Machine-learning estimates (not first-principles results).

1. R-3m Sb(0001) on P-3m1 AgScSe2(0001): ML-r2SCAN+rVV10 (remark: this method failed a lab check) work of separation 0.68 J/m^2
2. InB3As3P [Pbcn]: ML-r2SCAN+rVV10 (remark: without LO-TO splitting) highest optical phonon frequency at Γ 797 cm⁻¹
3. Bi$_2$ZrN$_2$ [Pmn2$_1$, No. 31]: ML-HSE06 hybrid DFT estimated VBM–CBM gap 0.00 eV
4. Fm$\bar{3}$m LaTe(100)/P3$_1$21 GeO$_2$(10$\bar{1}$0) stack: ML-r2SCAN+rVV10 with HSE06 band edges (remark: this method failed a lab check) Schottky barrier to the conduction band 0.78 eV
5. CaCuCrTe$_3$ [P2$_1$/m, No. 11]: ML-r2SCAN+rVV10 CBM effective mass 1.26 m₀
6. Pr$_2$PbO [P4/nmm, No. 129]: ML-r2SCAN meta-GGA (remark: without LO-TO splitting) highest optical phonon frequency at Γ 369 cm⁻¹
7. amorphous Hf21Ge25Te54: ML-r2SCAN+rVV10 (remark: a learned potential made the glass) density (d) 6.82 g/cm3
8. LiZnInF$_6$ [P321, No. 150]: ML-r2SCAN+rVV10 CBM effective mass 0.55 m₀
9. K$_3$BrF$_2$ [Immm, No. 71]: ML-r2SCAN+rVV10 CBM effective mass 0.48 m₀
10. Si(SeO$_3$)$_2$ [P$\bar{3}$, No. 147]: ML-r2SCAN+rVV10 shear elastic modulus 34.7 GPa
11. Hf$_2$Zr$_{13}$ScN$_{20}$ [P4/mmm, No. 123]: ML-r2SCAN meta-GGA ρ(300 K) 39.8 μΩ·cm
12. RaSr2MgSi2O8 [P-3m1], Ra and Sr on each other's sites, charge: 0: ML-r2SCAN meta-GGA E$_f$ (close antisite pair) 0.67 eV
13. SrBaGe [Pnma], neutral Ge vacancy, Ge-rich: ML-r2SCAN meta-GGA defect formation enthalpy ΔH$_f$ 2.69 eV
14. TlInO2 [R-3m], Sn on In's site: an ML model of the study of a defect (r2SCAN, against HSE06's band edges) (remark: further charges may be stable) E$_{form}$ (mid-gap Fermi level, growth conditions favoring the defect) -0.21 eV
15. CoAl(110) on CaSnO3(001) (orthorhombic perovskite structure): ML-r2SCAN+rVV10 with HSE06 band edges Schottky barrier to the conduction band 0.42 eV
16. Mg$_6$CoMnSe$_8$ [Pmmn, No. 59], at 300 kelvin: ML-r2SCAN+U lattice thermal conductivity κ$_{pure}$ of isotopically pure material 6.2 W/m·K
17. Cd2MnAu2O7 [C2/m]: ML-PBEsol+U high-frequency dielectric constant ε$_∞$ 8.1
18. Ca$_2$In$_2$Si$_4$Ag$_2$Au$_{15}$ [Cm, No. 8]: ML-r2SCAN meta-GGA bare plasma frequency ω$_{pl}$ 3.95 eV
19. Mg$_2$WO$_5$ [C2/c, No. 15]: ML-r2SCAN meta-GGA ΔE$_f$ -2.67 eV per atom
20. Fm-3m Cu(111) on P63/mcm Hf5Si3(0001), fit 2: ML-r2SCAN+rVV10 (remark: this method failed a lab check) work of separation 3.45 J/m^2
21. Al$_{16}$Zn$_3$Ni$_{13}$Sn [P4/mmm, No. 123]: ML-r2SCAN meta-GGA estimated VBM–CBM gap 0.00 eV
22. NdZrSb$_2$ClO$_6$ [C2, No. 5]: ML-r2SCAN meta-GGA CBM effective mass 0.61 m₀
23. 6H-perovskite Ba3BiIr2O9: ML-r2SCAN meta-GGA bulk modulus 114 GPa
24. R$\bar{3}$m KPrTe$_2$(10$\bar{1}$4) on P$\bar{6}$c2 BaTiSi$_3$O$_9$(0001): ML-r2SCAN+rVV10 with HSE06 band edges (remark: 4f levels left out) valence band offset of the film with respect to the substrate 3.02 eV